Estimates for ideal, clean interfaces

rhombohedral silver indium oxide (112̄0) covered by hexagonal praseodymium(0001) by ML-r2SCAN+rVV10 (remark: this method failed a lab check: work of separation) → work of interfacial separation 2.8 J/m2
orthorhombic ScAlN₂(010) [wurtzite (10-10)] covered by hexagonal NbAu₂(112̄0) by ML-r2SCAN+rVV10 (remark: this method failed a lab check: work of separation) → work of interfacial separation 2.4 J/m2
Pm-3m YZn(100) on Pa-3 PtP2(100) by ML-r2SCAN+rVV10 (remark: this method failed a lab check: work of separation) → work of interfacial separation 3.4 J/m2
tetragonal copper zinc germanium sulfide (001) covered by rhombohedral antimony(0001) by ML-r2SCAN+rVV10 (remark: this method failed a lab check: work of separation) → work of interfacial separation 0.5 J/m2
cubic lutetium monosulfide (100) covered by cubic yttrium phosphide (100) by ML-r2SCAN+rVV10 → work of interfacial separation 0.8 J/m2
cubic LaMg₂(110) covered by bcc potassium(110) by ML-r2SCAN+rVV10 → work of interfacial separation 0.6 J/m2
cubic vanadium dihydride (111) covered by rock-salt indium monotelluride (111) by ML-r2SCAN+rVV10 → work of interfacial separation 0.9 J/m2
Pm-3n Nb3Au(100) on I-42d CaGeN2(001) by ML-r2SCAN+rVV10 (remark: this method failed a lab check: work of separation) → work of interfacial separation 3.9 J/m2